Output of a DFT surrogate for possibly hypothetical materials

According to ML-DFT (r2SCAN), BaI₂O₆ [P3̄] has an estimated band gap of 4.14 eV.

At the ML-DFT (r2SCAN) level, MoIn₂O₃ [Pmmm] shows an estimated band gap of 0.00 eV.

At the ML-DFT (r2SCAN) level, Pd₆GaCaSr [C2/m] shows an estimated band gap of 0.00 eV.

At the ML-DFT (r2SCAN) level, Rh₆MgSiP₃ [P6̄m2] shows an estimated band gap of 0.00 eV.